Values estimated by a neural network for known or invented materials (not calculations).

Calculations on K6Pu2Al2O13 (P-3m1) with ML-hybrid DFT (HSE06) yield an estimated bandgap energy of 2.90 eV.

Calculations on glassy Si0.52Mg0.48O0.808N0.475 with ML-r2SCAN+rVV10 (remark: a learned potential made the glass) yield an energy of formation from the elements of -2.27 eV atom⁻¹.

With ML-r2SCAN+rVV10 with HSE06 band edges, we obtain for orthorhombic BaAu2P4 (001) with a cubic CaS (100) overlayer an E_v(CaS) - E_v(BaAu2P4) of -1.39 eV.

Calculations on VP on c-BN(001) with ML-DFT (r2SCAN) yield an interfacial energy of 4.10 J/m2.

With ML-DFT (r2SCAN), we obtain for a Ti3Ga contact to Si (110) an interfacial energy of -0.01 J/m2.

Calculations on spinel ZnAl2S4 (110) with a rhombohedral BaGeF6 (01-12) overlayer, fit 2 with ML-r2SCAN+rVV10 with HSE06 band edges yield an E_v(BaGeF6) - E_v(ZnAl2S4) of -4.32 eV.

With ML-r2SCAN+rVV10, we obtain for Bi2Se (P-3m1) (remark: without LO-TO splitting) a highest-frequency Γ mode without LO–TO splitting of 149 cm^-1.

With ML-r2SCAN+rVV10, we obtain for C49 ZrSi2 (010)/tetragonal AlInAs2 (100) [zincblende (110)] (remark: this method failed a lab check) a work of separation of 1.90 J/m2.